BeSe (space group No. 186), Al replacing Be (Al_Be), growth conditions most conducive to defect formation by ML-r2SCAN with HSE06 band edges (remark: further charges may be stable) -> formation energy with Fermi level in mid gap 0.55 eV